Estimates for ideal, clean interfaces

With ML-predicted r2SCAN+rVV10, we obtain for hexagonal La10Si8O3 (10-10) on top of cubic LaRu2 (111) a work of separation W_sep of 2.31 J/m². With ML-predicted r2SCAN+rVV10, we obtain for cubic Nb3Ge (110) on top of cubic Ge (110) (remark: this method failed a lab check: work of separation) a work of separation W_sep of 3.75 J/m². With ML-predicted r2SCAN+rVV10, we obtain for cubic HoAs (100) on top of cubic YbPd (111) a work of separation W_sep of 1.83 J/m². With ML-predicted r2SCAN+rVV10, we obtain for hexagonal NbSi2 (10-11) on top of hexagonal WN (0001) a work of separation W_sep of 5.09 J/m². Calculations on P63/mmc Zr(0001) on Fm-3m K2Te(111) with ML-predicted r2SCAN+rVV10 (remark: this method failed a lab check: work of separation) yield a work of separation W_sep of 0.73 J/m². Calculations on P63/mmc Ti2AlC(0001) on Fm-3m ThSe(100) with ML-predicted r2SCAN+rVV10 yield a work of separation W_sep of 2.32 J/m². With ML-predicted r2SCAN+rVV10, we obtain for Mo(110) on Ta-ended TaN(10−12) (tungsten carbide structure) (remark: this method has passed no lab check, and failed one on pairs that react) a work of separation W_sep of 4.6 J/m². Calculations on C2/c Cu6Sn5(001) on Fm-3m Pt(111) with ML-predicted r2SCAN+rVV10 yield a work of separation W_sep of 3.17 J/m². Calculations on tetragonal SrTiN2 (001) on top of cubic Na2S (111) with ML-predicted r2SCAN+rVV10 yield a work of separation W_sep of 0.7 J/m². Calculations on cubic RbCl (110) on top of cubic CeO2 (111) with ML-predicted r2SCAN+rVV10 yield a work of separation W_sep of 0.35 J/m². Calculations on hexagonal BaAl2O4 (0001) on top of hexagonal AlN (10-10) with ML-predicted r2SCAN+rVV10 yield a work of separation W_sep of 2.85 J/m². Calculations on cubic LiI (100) on top of orthorhombic SrSnO3 (010) with ML-predicted r2SCAN+rVV10 yield a work of separation W_sep of 1.27 J/m². With ML-predicted r2SCAN+rVV10, we obtain for orthorhombic RuAl2 (111) on top of hexagonal ZnO (10-10) a work of separation W_sep of 2.34 J/m². Calculations on Imm2 Cu2SnTe3(010) on P4/nmm LaOBr(001) with ML-predicted r2SCAN+rVV10 (remark: this method failed a lab check: work of separation) yield a work of separation W_sep of 0.21 J/m². With ML-predicted r2SCAN+rVV10, we obtain for cubic TiIr3 (110) on top of cubic MgSc2S4 (110) (remark: this method failed a lab check: work of separation) a work of separation W_sep of 2.28 J/m². Calculations on cubic YN (100) on top of orthorhombic BaH2 (011) with ML-predicted r2SCAN+rVV10 yield a work of separation W_sep of 0.74 J/m². Calculations on tetragonal PbTiO3 (100) on top of trigonal SrZn2P2 (0001) with ML-predicted r2SCAN+rVV10 yield a work of separation W_sep of 0.91 J/m². Calculations on tetragonal BaSe3 (100) on top of cubic GaSb (111)A with ML-predicted r2SCAN+rVV10 yield a work of separation W_sep of 1.29 J/m². Calculations on cubic MgRh2O4 (110) on top of cubic AlSb (110) with ML-predicted r2SCAN+rVV10 yield a work of separation W_sep of 2.83 J/m². With ML-predicted r2SCAN+rVV10, we obtain for orthorhombic PbBr2 (001) on top of monoclinic Al2Ge2O7 (100) a work of separation W_sep of 0.42 J/m². Calculations on orthorhombic Ti6Ge5 (010) on top of hexagonal YB2 (10-11) with ML-predicted r2SCAN+rVV10 yield a work of separation W_sep of 2.54 J/m². With ML-predicted r2SCAN+rVV10, we obtain for orthorhombic TlF3 (010) on top of cubic KBr (100) a work of separation W_sep of 0.47 J/m². Calculations on cubic Pd (100) on top of orthorhombic Bi2MoO6 (110) with ML-predicted r2SCAN+rVV10 (remark: this method failed a lab check: work of separation) yield a work of separation W_sep of 1.22 J/m². Calculations on tetragonal V8N (100) on top of tetragonal LaCuOSe (100) with ML-predicted r2SCAN+rVV10 (remark: this method failed a lab check: work of separation) yield a work of separation W_sep of 2.47 J/m². Calculations on tetragonal W5Si3 (110) on top of orthorhombic Fe3C (010) with ML-predicted r2SCAN+rVV10 yield a work of separation W_sep of 4.95 J/m². With ML-predicted r2SCAN+rVV10, we obtain for orthorhombic Cs2P3 (001) on top of monoclinic ZnWO4 (010) a work of separation W_sep of 0.32 J/m². Calculations on trigonal SiTe2 (0001) on top of orthorhombic Sb2S3 (100) with ML-predicted r2SCAN+rVV10 (remark: this method failed a lab check: work of separation) yield a work of separation W_sep of 0.21 J/m². Calculations on hexagonal Ti2GaN (10-11) on top of hexagonal SrPd5 (0001) with ML-predicted r2SCAN+rVV10 yield a work of separation W_sep of 3.9 J/m². Calculations on trigonal ZrS2 (0001) on top of orthorhombic AlGaN2 (100) [wurtzite (11-20)] with ML-predicted r2SCAN+rVV10 yield a work of separation W_sep of 0.43 J/m². With ML-predicted r2SCAN+rVV10, we obtain for cubic Co (100) on top of tetragonal Pa (101) a work of separation W_sep of 5.45 J/m². With ML-predicted r2SCAN+rVV10, we obtain for Pm-3m TiIr3(111) on P4/mmm TiAl(110) a work of separation W_sep of 4.78 J/m². With ML-predicted r2SCAN+rVV10, we obtain for orthorhombic Nb3B4 (001) on top of cubic Ra (100) a work of separation W_sep of 1.08 J/m².